Estimates for ideal, clean interfaces

crystal  theory  remark  interface separation energy [J/m2]
TbTe(100) deposited on CsAgO(110)  ML-r2SCAN+rVV10  this method failed a lab check: work of separation  0.56
Zr5Te4(110) deposited on Re(0001)  ML-r2SCAN+rVV10  -  2.19
TiC(100) deposited on Au(111)  ML-r2SCAN+rVV10  -  1.65
NbPd3(101) deposited on NbB2(11-20)  ML-r2SCAN+rVV10  -  4.35